According to ML-HSE06, Zn(C4H4N2)(SCN) (space group C2/m) has an estimated band gap of 4.24 eV. At the ML-r²SCAN+rVV10 level, melt-quenched amorphous HfScBAlO<sub>x</sub>N<sub>y</sub> (Hf:Sc:B:Al = 46:28:17:9, O:N = 50:50) (remark: a learned potential made the glass) shows a density of 6.80 g/cm³. According to ML-r2SCAN, paired Si-on-Fe and Fe-on-Si antisites in FeRh<sub>4</sub>SiIn<sub>2</sub> (space group P4/mmm, No. 123) (charge: 0) has an energy to exchange two nearby atoms of 0.61 eV. According to ML-r2SCAN, KFeGe<sub>2</sub>SiO<sub>8</sub> (space group P-1, No. 2) has an electronic permittivity of 2.89.